Neural-network predictions:

Compound  Space group  System  Functional  Defect formation energy [eV]
Sc3Fe2Ga6  Pnma  neutral Sc vacancy, Sc-rich  ML-DFT-r2SCAN  2.5